Surrogate-model predictions

ML-predicted r2SCAN+rVV10 run on Nb2Se(100) deposited on HgCdTe2(100) [zincblende (110)] (remark: this method failed a lab check: work of separation) finished: W_sep = 1.09 J m⁻²